# Machine-learning estimates for materials that may not exist (not calculations)

When Pd(001) on a zircon-structured ZrSiO4(101) substrate is calculated with ML-r²SCAN+rVV10 with HSE06 band edges, the n-type Schottky barrier height is 3.60 eV.